Estimated by a model fitted to DFT

C2/m Pt3Si(10-1) on R-3m RbNdO2(10-14) was studied in estimated r2SCAN+rVV10 (remark: this method failed a lab check: work of separation), where its ideal work of separation (W_sep) equals 1.39 J m-2.
Within estimated r2SCAN+rVV10, full-Heusler Co₂MnSn(100) deposited on orthorhombic CaCl₂(100) (remark: this method failed a lab check: work of separation) is found to have an ideal work of separation (W_sep) of 0.77 J m-2.
hexagonal Y₅Ge₃(0001) deposited on rhombohedral PdCoO₂(0001) was studied in estimated r2SCAN+rVV10, where its ideal work of separation (W_sep) equals 4.79 J m-2.
Within estimated r2SCAN+rVV10, Ir(111) on TaSi2(11−21) (C40 structure) (remark: this method has passed no lab check, and failed one on pairs that react) is found to have a separation work of 5.03 J m-2.
bcc Cr(111) deposited on tetragonal FePt(101) was studied in estimated r2SCAN+rVV10, where its ideal work of separation (W_sep) equals 4.16 J m-2.
Within estimated r2SCAN+rVV10, Pnnm Pd2B(101) on R-3m RbLuO2(0001) (remark: this method failed a lab check: work of separation) is found to have an ideal work of separation (W_sep) of 0.56 J m-2.
Within estimated r2SCAN+rVV10, PdCoO₂(011̄1) (delafossite structure) with a W(110) overlayer (remark: this method has passed no lab check, and failed one on pairs that react) is found to have a separation work of 3.7 J m-2.
Within estimated r2SCAN+rVV10, hexagonal YCu₅(112̄1) deposited on rhombohedral RhF₃(0001) (remark: this method failed a lab check: work of separation) is found to have an ideal work of separation (W_sep) of 4.11 J m-2.
hexagonal MnSb(101̄0) deposited on hexagonal CaIn₂P₂(101̄0) was studied in estimated r2SCAN+rVV10 (remark: this method failed a lab check: work of separation), where its ideal work of separation (W_sep) equals 0.85 J m-2.
Within estimated r2SCAN+rVV10, Ti-terminated Ti₅Si₃(0001) (Mn5Si3 structure) with a Ni(001) overlayer (remark: this method has passed no lab check, and failed one on pairs that react) is found to have a separation work of 4.77 J m-2.
Within estimated r2SCAN+rVV10, orthorhombic V₃B₄(112) deposited on monoclinic Nb₆C₅(110) is found to have an ideal work of separation (W_sep) of 3.94 J m-2.
Within estimated r2SCAN+rVV10, MAX-phase V₂GaC(101̄0) deposited on hexagonal Ru₂B₃(101̄0) is found to have an ideal work of separation (W_sep) of 3.41 J m-2.
Within estimated r2SCAN+rVV10, P4/mmm MnGa(001) on P-6m2 ZrTe(10-10) is found to have an ideal work of separation (W_sep) of 1.84 J m-2.
Fm-3m Rb2S(111) on Pnma YScO3(110) was studied in estimated r2SCAN+rVV10, where its ideal work of separation (W_sep) equals 0.95 J m-2.
P63/mmc Pm(0001) on C2/m As2Te3(001) was studied in estimated r2SCAN+rVV10 (remark: this method failed a lab check: work of separation), where its ideal work of separation (W_sep) equals 2.6 J m-2.
rhombohedral BaGeF₆(101̄0) deposited on hexagonal MnTe(0001) was studied in estimated r2SCAN+rVV10, where its ideal work of separation (W_sep) equals 0.44 J m-2.
P3121 Se(10-10) on P63mc AlN(10-10) was studied in estimated r2SCAN+rVV10, where its ideal work of separation (W_sep) equals 0.75 J m-2.
Within estimated r2SCAN+rVV10, TiSi₂(111) (C54 structure) with a Hf(0001) overlayer (remark: this method has passed no lab check, and failed one on pairs that react) is found to have a separation work of 3.56 J m-2.
Pm-3m KZnF3(100) on Pnnm RuP2(101) was studied in estimated r2SCAN+rVV10, where its ideal work of separation (W_sep) equals 0.97 J m-2.
Within estimated r2SCAN+rVV10, orthorhombic Y₄C₅(100) deposited on wurtzite-stannite Cu₂MgSiS₄(010) (remark: this method failed a lab check: work of separation) is found to have an ideal work of separation (W_sep) of 0.99 J m-2.
rhombohedral Ga₂O₃(101̄1) deposited on rhombohedral RbYS₂(0001) was studied in estimated r2SCAN+rVV10, where its ideal work of separation (W_sep) equals 0.47 J m-2.
Within estimated r2SCAN+rVV10, cubic SrHg(100) deposited on tetragonal Ta₂Si(211) is found to have an ideal work of separation (W_sep) of 2.15 J m-2.
Im-3m Ta(110) on Pnma TcP3(100) was studied in estimated r2SCAN+rVV10 (remark: this method failed a lab check: work of separation), where its ideal work of separation (W_sep) equals 4.14 J m-2.
Ca-terminated CaTiO₃(010) (orthorhombic perovskite structure) with a CuZn(110) overlayer was studied in estimated r2SCAN+rVV10 (remark: this method failed a lab check: a work of adhesion's change between two substrates), where its separation work equals 0.86 J m-2.
BaO(001) (rock salt structure) with an Al₃Sc(111) overlayer was studied in estimated r2SCAN+rVV10 (remark: this method failed a lab check: a work of adhesion's change between two substrates), where its separation work equals 0.82 J m-2.
trigonal Ni₂In₃(011̄1) deposited on hexagonal CrSi₂(101̄0) was studied in estimated r2SCAN+rVV10 (remark: this method failed a lab check: work of separation), where its ideal work of separation (W_sep) equals 2.61 J m-2.
cubic CoAl(100) deposited on cubic Cu₃NbSe₄(100) was studied in estimated r2SCAN+rVV10 (remark: this method failed a lab check: work of separation), where its ideal work of separation (W_sep) equals 2.63 J m-2.
TiSi₂(111) [Fddd] deposited on cubic Fe(110) was studied in estimated r2SCAN+rVV10, where its ideal work of separation (W_sep) equals 3.86 J m-2.
hexagonal Cd(0001) deposited on hexagonal InN(101̄0) was studied in estimated r2SCAN+rVV10 (remark: this method failed a lab check: work of separation), where its ideal work of separation (W_sep) equals 1.27 J m-2.
Within estimated r2SCAN+rVV10, hexagonal PtSb(101̄0) deposited on tetragonal W₂B(001) is found to have an ideal work of separation (W_sep) of 3.37 J m-2.
Within estimated r2SCAN+rVV10, cubic TiRu(100) deposited on rhombohedral KLaTe₂(011̄2) (remark: this method failed a lab check: work of separation) is found to have an ideal work of separation (W_sep) of 1.53 J m-2.
tetragonal Mo₂N(100) deposited on wurtzite-kesterite Ag₂ZnSiS₄(010) was studied in estimated r2SCAN+rVV10 (remark: this method failed a lab check: work of separation), where its ideal work of separation (W_sep) equals 1.37 J m-2.